Surrogate-model predictions

crystal & theory & remark & result \\
\hline
I41md NbP(001) on P4/mmm BaNb4O6(001) & ML-predicted r2SCAN+rVV10 & - & work per unit area to separate the interface into two free surfaces 2.33 J/m^2 \\
rutile IrO$_2$ (100) covered by cubic MgAu (111) & ML-predicted r2SCAN+rVV10 & - & work per unit area to separate the interface into two free surfaces 2.69 J/m^2 \\
cubic K$_2$Se (111) covered by cubic ZrRh$_3$ (110) & ML-predicted r2SCAN+rVV10 & this method failed a lab check: work of separation & work per unit area to separate the interface into two free surfaces 0.99 J/m^2 \\
Cu(001) on MoB2(10−14) (rhombohedral MoB2 structure) & ML-predicted r2SCAN+rVV10 & this method has passed no lab check, and failed one on pairs that react & reversible work per unit area to separate the interface into two free surfaces 3.19 J/m^2 \\
Pm-3m KNiF3(100) on Pnma SrHfO3(010) & ML-predicted r2SCAN+rVV10 & - & work per unit area to separate the interface into two free surfaces 2.3 J/m^2 \\
tetragonal W$_5$Si$_3$ (110) covered by hexagonal Zn (0001) & ML-predicted r2SCAN+rVV10 & - & work per unit area to separate the interface into two free surfaces 2.92 J/m^2 \\
I41/amd Zr9S2(001) on I4/mmm Cs2HgO2(001) & ML-predicted r2SCAN+rVV10 & this method failed a lab check: work of separation & work per unit area to separate the interface into two free surfaces 1.32 J/m^2 \\
tetragonal Ba$_3$TiS$_5$ (001) covered by hexagonal Zr$_5$Al$_3$C (10$\bar{1}$0) & ML-predicted r2SCAN+rVV10 & this method failed a lab check: work of separation & work per unit area to separate the interface into two free surfaces 1.22 J/m^2 \\
Fd-3m C(111) on P-3m1 BaMg2As2(0001) & ML-predicted r2SCAN+rVV10 & - & work per unit area to separate the interface into two free surfaces 1.9 J/m^2 \\
rhombohedral Sb (0001) covered by rhombohedral PdCoO$_2$ (0001) & ML-predicted r2SCAN+rVV10 & - & work per unit area to separate the interface into two free surfaces 2.68 J/m^2 \\
cubic BaZrO$_3$ (100) covered by cubic SrHg (110) & ML-predicted r2SCAN+rVV10 & this method failed a lab check: work of separation & work per unit area to separate the interface into two free surfaces 1.47 J/m^2 \\
Zr(0001) on Ta2Si(101) (CuAl2 structure) & ML-predicted r2SCAN+rVV10 & this method has passed no lab check, and failed one on pairs that react & reversible work per unit area to separate the interface into two free surfaces 4.09 J/m^2 \\
orthorhombic Ca$_3$SiO (100) covered by tetragonal Co$_2$B (101) & ML-predicted r2SCAN+rVV10 & this method failed a lab check: work of separation & work per unit area to separate the interface into two free surfaces 1.86 J/m^2 \\
cubic SrMg (111) covered by orthorhombic SrSn (001) & ML-predicted r2SCAN+rVV10 & - & work per unit area to separate the interface into two free surfaces 1.19 J/m^2 \\
CoAl (110)/zircon-structured HfSiO$_4$ (100) interface & ML-predicted r2SCAN+rVV10 & this method failed a lab check: a work of adhesion's change between two substrates & reversible work per unit area to separate the interface into two free surfaces 0.92 J/m^2 \\
tetragonal PtS (112) covered by enargite-type Cu$_3$PSe$_4$ (010) & ML-predicted r2SCAN+rVV10 & - & work per unit area to separate the interface into two free surfaces 0.87 J/m^2 \\